Machine-learning estimates, not calculations

ML-estimated r²SCAN+rVV10 predicts that P42/m La2Pd2O5(100) on I41/a SrMoO4(101) has a work of separation of 1.3 J m-2.
ML-estimated r²SCAN+rVV10 predicts that I4/mmm Pt2Si(101) on Im-3m Fe(110) has a work of separation of 3.5 J m-2.
ML-estimated r²SCAN+rVV10 gives Sr(001) on Mg-ended MgB2(0001) (aluminium diboride structure) (remark: this method has passed no lab check, and failed one on pairs that react) a work of separation of 1 J m-2.
ML-estimated r²SCAN+rVV10 gives a film of CuAl(10-1) (C2/m) on ZrTe(10-10) (P-6m2) a work of separation of 0.9 J m-2.
ML-estimated r²SCAN+rVV10 predicts that a film of AcOBr(001) (P4/nmm) on Sr2TiO4(001) (I4/mmm) has a work of separation of 0.2 J m-2.
ML-estimated r²SCAN+rVV10 predicts that a film of V3Si(100) (Pm-3n) on ErSb(100) (Fm-3m) has a work of separation of 2.1 J m-2.
ML-estimated r²SCAN+rVV10 predicts that a film of MgAl2Se4(0001) (R-3m) on CuInO2(01-12) (R-3m) has a work of separation of 0.4 J m-2.
ML-estimated r²SCAN+rVV10 gives a film of Nb3Pt(110) (Pm-3n) on BaI2(100) (Pnma) (remark: this method failed a lab check: work of separation) a work of separation of 0.9 J m-2.
ML-estimated r²SCAN+rVV10 gives a film of B(01-12) (R-3m) on BaGeF6(10-10) (R-3m) a work of separation of 0.8 J m-2.
ML-estimated r²SCAN+rVV10 gives a film of ZnPtF6(01-12) (R-3) on Sr4P2O(101) (I4/mmm) a work of separation of 1.5 J m-2.
ML-estimated r²SCAN+rVV10 predicts that a film of Nb5N6(10-10) (P6_3/mcm) on Sr2Sn(100) (Pnma) (remark: this method failed a lab check: work of separation) has a work of separation of 2.4 J m-2.
ML-estimated r²SCAN+rVV10 predicts that a film of Sn(100) (I4_1/amd) on V2AlC(0001) (P6_3/mmc) has a work of separation of 3.3 J m-2.
ML-estimated r²SCAN+rVV10 gives a film of TaRu(101) (P4/mmm) on Rh2P(110) (Fm-3m) a work of separation of 4.3 J m-2.
ML-estimated r²SCAN+rVV10 gives a film of Pt2Si(101) (I4/mmm) on KHoS2(0001) (R-3m) (remark: this method failed a lab check: work of separation) a work of separation of 0.5 J m-2.
ML-estimated r²SCAN+rVV10 gives a film of NiSi(011) (Pnma) on SrIn2O4(101) (Pnma) (remark: this method failed a lab check: work of separation) a work of separation of 1.9 J m-2.
ML-estimated r²SCAN+rVV10 predicts that Pnma BaCu2S2(001) on Cmce KO(111) has a work of separation of 0.7 J m-2.
ML-estimated r²SCAN+rVV10 predicts that a film of Ti3Al(0001) (P6_3/mmc) on Rh(111) (Fm-3m) has a work of separation of 5.9 J m-2.
ML-estimated r²SCAN+rVV10 predicts that Pm-3m LaPb3(111) on Immm Rb2PtS2(011) (remark: this method failed a lab check: work of separation) has a work of separation of 0.5 J m-2.
ML-estimated r²SCAN+rVV10 predicts that a film of LaZn(110) (Pm-3m) on ZnSnF6(01-12) (R-3) (remark: this method failed a lab check: work of separation) has a work of separation of 3.5 J m-2.
ML-estimated r²SCAN+rVV10 gives a film of Ag(110) (Fm-3m) on CaO(100) (Fm-3m) (remark: this method failed a lab check: work of separation) a work of separation of 0.7 J m-2.
ML-estimated r²SCAN+rVV10 gives Cu(001) on HfO2(001) (tetragonal zirconia structure) (remark: this method failed a lab check: a work of adhesion's change between two substrates) a work of separation of 1 J m-2.
ML-estimated r²SCAN+rVV10 gives a film of Pt2Te3(0001) (R-3m) on YSi2(10-11) (P6/mmm) a work of separation of 0.6 J m-2.
ML-estimated r²SCAN+rVV10 gives Ag(001) bonded to TiSi-ended Ti5Si3(0001) (remark: this method has passed no lab check, and failed one on pairs that react) a work of separation of 2.2 J m-2.
ML-estimated r²SCAN+rVV10 predicts that a film of AgAlTe2(101) (I-42d) on KErTe2(0001) (R-3m) has a work of separation of 0.3 J m-2.
ML-estimated r²SCAN+rVV10 predicts that a film of YSe(100) (Fm-3m) on ScF3(100) (Pm-3m) (remark: this method failed a lab check: work of separation) has a work of separation of 0.7 J m-2.
ML-estimated r²SCAN+rVV10 gives a film of Fe2B(101) (I4/mcm) on AlGaN2(010) (Pmc2_1) [wurtzite (10-10)] (remark: this method failed a lab check: work of separation) a work of separation of 2.4 J m-2.
ML-estimated r²SCAN+rVV10 predicts that Cr(110) on PbF2(111) (fluorite structure) (remark: this method failed a lab check: a work of adhesion's change between two substrates) has a work of separation of 1.3 J m-2.
ML-estimated r²SCAN+rVV10 gives a film of Ni(100) (Fm-3m) on PdCu3(100) (Pm-3m) a work of separation of 3.7 J m-2.
ML-estimated r²SCAN+rVV10 gives a film of GeS(100) (Pnma) on BaSe3(100) (P-42_1m) a work of separation of 0.4 J m-2.
ML-estimated r²SCAN+rVV10 gives a film of BaAg5(0001) (P6/mmm) on Na2Te(111) (Fm-3m) (remark: this method failed a lab check: work of separation) a work of separation of 0.5 J m-2.
ML-estimated r²SCAN+rVV10 gives a film of Co2MnSi(111) (Fm-3m) on CuS(0001) (P6_3/mmc) a work of separation of 3.6 J m-2.
ML-estimated r²SCAN+rVV10 gives a film of MoP(10-10) (P-6m2) on VB(010) (Cmcm) a work of separation of 4.3 J m-2.